Estimates for ideal, clean interfaces

{"formula": "Fm-3m Tl2PtCl6(111) on Fd-3m Ge(111)", "xc": "ML-predicted r2SCAN+rVV10", "work of separation [J/m²]": 0.7}
{"formula": "Ga(111) deposited on Mn₅Ge₃(101̄0)", "xc": "ML-predicted r2SCAN+rVV10", "work of separation [J/m²]": 2}
{"formula": "Mo₃Si(100) deposited on ScN(100)", "xc": "ML-predicted r2SCAN+rVV10", "remark": "this method failed a lab check: work of separation", "work of separation [J/m²]": 2}
{"formula": "Nb₃Se₄(101̄0) deposited on cubic C(110)", "xc": "ML-predicted r2SCAN+rVV10", "remark": "this method failed a lab check: work of separation", "work of separation [J/m²]": 2.1}
{"formula": "Nb₆C₅(111̄) deposited on ZnTe(110)", "xc": "ML-predicted r2SCAN+rVV10", "remark": "this method failed a lab check: work of separation", "work of separation [J/m²]": 1.7}
{"formula": "La(111) deposited on baddeleyite-type HfO₂(111)", "xc": "ML-predicted r2SCAN+rVV10", "remark": "this method failed a lab check: a work of adhesion's change between two substrates", "work of separation [J/m²]": 1.7}
{"formula": "BaSe(100) deposited on P(010)", "xc": "ML-predicted r2SCAN+rVV10", "work of separation [J/m²]": 0.4}
{"formula": "Nb₂Se₃(101̄) deposited on Nb₅B₆(010)", "xc": "ML-predicted r2SCAN+rVV10", "work of separation [J/m²]": 2.3}
{"formula": "bcc W(111) deposited on YZn(110)", "xc": "ML-predicted r2SCAN+rVV10", "work of separation [J/m²]": 3.4}
{"formula": "K₂S(110) deposited on Dy₂O₃(110)", "xc": "ML-predicted r2SCAN+rVV10", "work of separation [J/m²]": 1}
{"formula": "Mn₂Au(103) deposited on NbAs(101)", "xc": "ML-predicted r2SCAN+rVV10", "work of separation [J/m²]": 2.8}
{"formula": "W(110) deposited on Mo₂N(101)", "xc": "ML-predicted r2SCAN+rVV10", "remark": "this method has passed no lab check, and failed one on pairs that react", "work of separation [J/m²]": 4.7}
{"formula": "Nb₃Al₂C(100) deposited on Hf₃Si₂(100)", "xc": "ML-predicted r2SCAN+rVV10", "work of separation [J/m²]": 4.9}
{"formula": "Nb(110) deposited on BaNb₄O₆(100)", "xc": "ML-predicted r2SCAN+rVV10", "work of separation [J/m²]": 3.3}
{"formula": "Pm-3m TmMg(100) on P-6m2 TaN(10-11)", "xc": "ML-predicted r2SCAN+rVV10", "work of separation [J/m²]": 3.5}
{"formula": "ScS(100) deposited on ZrS(001)", "xc": "ML-predicted r2SCAN+rVV10", "work of separation [J/m²]": 1}
{"formula": "Rh(001) deposited on CoSi(110)", "xc": "ML-predicted r2SCAN+rVV10", "remark": "this method has passed no lab check, and failed one on pairs that react", "work of separation [J/m²]": 4.3}
{"formula": "NdHg(111) deposited on LaSn₃(111)", "xc": "ML-predicted r2SCAN+rVV10", "work of separation [J/m²]": 1.6}
{"formula": "Re(0001) deposited on cubic GeTe(111)", "xc": "ML-predicted r2SCAN+rVV10", "remark": "this method failed a lab check: work of separation", "work of separation [J/m²]": 2.4}
{"formula": "TaS₂(0001) deposited on Zr₃GeO₈(101)", "xc": "ML-predicted r2SCAN+rVV10", "remark": "this method failed a lab check: work of separation", "work of separation [J/m²]": 0.5}
{"formula": "MgV₂O₆(001) deposited on monoclinic HfO₂(101̄)", "xc": "ML-predicted r2SCAN+rVV10", "work of separation [J/m²]": 1.8}
{"formula": "CuInSe₂(101) deposited on Li₂O(111)", "xc": "ML-predicted r2SCAN+rVV10", "work of separation [J/m²]": 0.3}
{"formula": "hexagonal Co(101̄0) deposited on Na₂O(111)", "xc": "ML-predicted r2SCAN+rVV10", "remark": "this method failed a lab check: work of separation", "work of separation [J/m²]": 0.6}
{"formula": "Nb₄N₅(001) deposited on CdAs₂O₆(101̄0)", "xc": "ML-predicted r2SCAN+rVV10", "remark": "this method failed a lab check: work of separation", "work of separation [J/m²]": 3.2}
{"formula": "MoGe₂(001) deposited on Mg(101̄1)", "xc": "ML-predicted r2SCAN+rVV10", "work of separation [J/m²]": 2.3}
{"formula": "YPd₃(100) deposited on TiSi₂(010) (Cmcm)", "xc": "ML-predicted r2SCAN+rVV10", "work of separation [J/m²]": 4}
{"formula": "I4/mmm Hf3Te2(001) on Fm-3m ScSe(100)", "xc": "ML-predicted r2SCAN+rVV10", "work of separation [J/m²]": 0.7}
{"formula": "KAgO(110) deposited on GeS(001)", "xc": "ML-predicted r2SCAN+rVV10", "work of separation [J/m²]": 0.4}
{"formula": "Cu(111) deposited on YPt₂(100)", "xc": "ML-predicted r2SCAN+rVV10", "work of separation [J/m²]": 2.9}
{"formula": "TiB(001) deposited on BaCeO₃(001)", "xc": "ML-predicted r2SCAN+rVV10", "remark": "this method failed a lab check: work of separation", "work of separation [J/m²]": 2.8}
{"formula": "HfH₂(101) deposited on Hf₃Al₃C₅(0001)", "xc": "ML-predicted r2SCAN+rVV10", "work of separation [J/m²]": 3.2}
{"formula": "Hf₂Ge(211) deposited on Co₂Si(001)", "xc": "ML-predicted r2SCAN+rVV10", "work of separation [J/m²]": 3.9}